Estimated by a model fitted to DFT

We ran ML-predicted HSE06 hybrid DFT on molybdenum replacing aluminum next to beryllium replacing aluminum in alpha-aluminum(III) oxide [R-3c] and found that its pairing energy (neutral pair from neutral constituents, positive if bound) is 3.95 eV.

We ran ML-predicted HSE06 hybrid DFT on selenium replacing carbon next to bismuth replacing carbon in 4H-carborundum [P63mc] and found that its pairing energy (Bi_C⁻ + Se_C⁰ ⇌ (Bi_C–Se_C)⁻, positive if bound) is 0.25 eV.

We ran estimated HSE06 hybrid DFT on a gallium interstitial next to a chlorine interstitial in gallium mononitride (GaN) and found that its pairing energy (Cl_i⁺ + Ga_i³⁺ ⇌ (Cl_i–Ga_i)⁴⁺, positive if bound) is -0.85 eV.

When a nickel interstitial next to niobium replacing hafnium in monoclinic hafnium(IV) oxide [P21/c] is calculated with ML-estimated HSE06 hybrid DFT, the pairing energy (Nb_Hf⁺ + Ni_i⁰ ⇌ (Nb_Hf–Ni_i)⁺, positive if bound) is 0.35 eV.

When a missing zirconium atom next to yttrium replacing hafnium in ordered Hf0.5Zr0.5O2 [Pc] (an ordered alloy) is calculated with ML-estimated HSE06 hybrid DFT, the pairing energy (Fermi level in the middle of the gap, positive if bound) is -0.41 eV.

We ran ML-predicted HSE06 hybrid DFT on a cobalt interstitial next to substitutional palladium in elemental silicon (Si) and found that its pairing energy (neutral pair from neutral constituents, positive if bound) is 1.2 eV.

When a carbon interstitial next to nitrogen replacing oxygen in baddeleyite (zirconium(IV) oxide) is calculated with ML-HSE06 hybrid DFT, the pairing energy (N_O⁻ + C_i²⁻ ⇌ (N_O–C_i)³⁻, positive if bound) is -0.26 eV.